Machine-learning estimates, not calculations

Task: estimate the ML-predicted HSE06 result for the interstitial O atom in the -2 charge state in zinc-blende AlAs.
Answer: diffusion barrier 2.11 eV

Task: estimate the estimated HSE06 result for interstitial chromium diffusion in HfO2 (P21/c) (monoclinic, charge +2).
Answer: long-range migration barrier 2.95 eV

Q: What does ML-estimated HSE06 give for the -2 state of vacancy-assisted Ca on C sites (with V_C) in 4H-SiC?
A: The kinetic barrier to long-range diffusion is 4.25 eV.